Interstitial H in LaCl3 (P63/m) was studied in ML-DD-RSH-CAM (remark: further charges may be stable), where its (+/0) donor level above the valence band equals 4.83 eV. Fluorine incorporated on the oxygen sublattice (F_O) in BaGeTeO6 (No. 149) was studied in ML-hybrid DFT (HSE06) (remark: further charges may be stable), where its (+/0) donor level above the valence band equals 3.83 eV. A missing sulfur atom (v_S) in BaAg2S2 (No. 141) was studied in ML-r2SCAN with HSE06 band edges (remark: further charges may be stable), where its (+/0) donor level above the valence band equals 0.80 eV. Within ML-r2SCAN with HSE06 band edges, fluorine incorporated on the oxygen sublattice (F_O) in LaCuOSe (No. 129) (remark: further charges may be stable) is found to have a (+/0) donor level above the valence band of 2.62 eV. Tellurium on the tin site (Te_Sn) in CdSnTe2 (No. 156) was studied in ML-DD-RSH-CAM (remark: further charges may be stable), where its (+/0) donor level above the valence band equals 0.27 eV. Y on O's site in Ba2MgGe2O7 (P-421m) was studied in ML-r2SCAN with HSE06 band edges (remark: further charges may be stable), where its (+/0) donor level above the valence band equals 3.78 eV. A missing hydrogen atom (v_H) in TlHSnO2 (No. 52) was studied in ML-r2SCAN with HSE06 band edges (remark: further charges may be stable), where its (+/0) donor level above the valence band equals 1.33 eV. Within ML-hybrid DFT (HSE06), scandium incorporated on the beryllium sublattice (Sc_Be) in BeCN2 (No. 119) (remark: further charges may be stable) is found to have a (+/0) donor level above the valence band of 3.02 eV. Within ML-hybrid DFT (HSE06), sulfur incorporated on the fluorine sublattice (S_F) in ordered Ba0.25Sr0.75F2 (No. 221) (remark: further charges may be stable) is found to have a (+/0) donor level above the valence band of 3.50 eV. Within ML-hybrid DFT (HSE06), an antimony self-interstitial (Sb_i) in Rb3SbO3 (No. 131) (remark: further charges may be stable) is found to have a (+/0) donor level above the valence band of 1.83 eV. Carbon incorporated on the oxygen sublattice (C_O) in V2O5 (No. 63) was studied in ML-r2SCAN+rVV10 with HSE06 band edges (remark: further charges may be stable), where its (+/0) donor level above the valence band equals 2.88 eV. The hydrogen interstitial (H_i) in ZnRh2O4 spinel was studied in ML-r2SCAN with HSE06 band edges (remark: further charges may be stable), where its (+/0) donor level above the valence band equals 1.98 eV.